Surrogate-model predictions for materials that may not exist (not calculations):

ML-r2SCAN+rVV10 run on amorphous In59As29W12 oxide (remark: a learned potential made the glass) finished: ρ = 6.16 g/cc